Formula	Space group	System	Method	Surface energy [J m-2]
KV4O10F	Cmc21	(111) surface	ML-r2SCAN	0.3